Estimated by a model fitted to DFT

Crystal	Theory	Remark	Work of separation [J/m²]
Ibam Ba$_{2}$ZnAs$_{2}$(010) on top of Fd$\bar{3}$m Ge(110)	ML-estimated r²SCAN+rVV10	-	0.77
P$\bar{3}$m1 Ni$_{2}$In$_{3}$(01$\bar{1}$1) on top of Fm$\bar{3}$m CaTe(100)	ML-estimated r²SCAN+rVV10	this method failed a lab check: work of separation	0.61
R3c BiFeO3(11-20) on F-43m InSb(110)	ML-estimated r²SCAN+rVV10	-	0.75
Pm$\bar{3}$m VTc(110) on top of F$\bar{4}$3m InSb(100)	ML-estimated r²SCAN+rVV10	this method failed a lab check: work of separation	2.52
P63/mmc Tc(10-10) on P63/mmc BaAgP(10-10)	ML-estimated r²SCAN+rVV10	this method failed a lab check: work of separation	2.08
P6$_{3}$/mmc Co(10$\bar{1}$1) on top of F$\bar{4}$3m CuBr(110)	ML-estimated r²SCAN+rVV10	this method failed a lab check: work of separation	1.53
C2/c BiO$_{2}$(100) on top of F$\bar{4}$3m BN(110)	ML-estimated r²SCAN+rVV10	-	0.33
Pnma CaSnO$_{3}$(010) on top of P4/nmm SrHCl(001)	ML-estimated r²SCAN+rVV10	-	0.84
I4$_{1}$md NbP(001) on top of P4/nmm BiOCl(001)	ML-estimated r²SCAN+rVV10	this method failed a lab check: work of separation	1.03
Fm$\bar{3}$m Co(100) on top of Fddd TiSi$_{2}$(001)	ML-estimated r²SCAN+rVV10	-	4.78
Pmmn Ag$_{3}$Sn(001) on top of I4/mmm Pt$_{2}$Si(101)	ML-estimated r²SCAN+rVV10	-	2.06
P42/mnm GeO2(110) on Fmmm Rb2P3(111)	ML-estimated r²SCAN+rVV10	-	0.87